Estimates, from a fitted model

ML-estimated fundamental band gap [eV]
RbHg2F5 is 3.8
Sr3ZrTi2O9 is 3.3
K2CaP2S7 is 3.2
CdTl2PbS4 is 1.3
Ca8Y3Sb3RuO22 is 2.2
BiMnOTe0.15Se0.85 is 0.72
Y1.92Sb0.08Na0.3S2.92 is 2.4
CsRbI2 is 5.8
Cs3Bi1.64Sb0.36Cl9 is 3.0
Cr2Ta1.4Sb0.6O11 is 2.0
HfS1.9Te0.1 is 1.5
ZnAg2Ge0.2Sn0.8S4 is 2.0
HoNb0.1V0.9O3 is 1.6
Li2SnIn4O8 is 3.2
Be0.05Cd0.95As2 [I4122] is 1.1
CoSb2P3 is 0.27
Mg0.92Ca0.08O [F-43m] is 7.4
Sb2MoSe6 is 0.9
Sr8V6S0.05O18.95 is 0.67
KNb3Bi4O12 is 3.0
Li5Zn4Si4NO17 is 5.2
Rb3Fe6ClO10 is 1.9
AlGaNiO4 is 3.9
KHg4Bi5Se12 is 1.0